Machine-learning estimates, not calculations

bulk 2H-WS2, complex of a Nb_W substitution and interstitial F by estimated HSE06 -> binding energy (positive if they attract) (Nb_W(-1) + F_i(-1) → Nb_W–F_i(-2)) -0.38 eV
wurtzite GaN (space group P63mc), first-neighbour pair formed by a single S atom replacing N and Na on the Ga sublattice by estimated HSE06 -> stabilization energy of the pair in Na_Ga(0) + S_N(+1) → Na_Ga–S_N(+1) 0.74 eV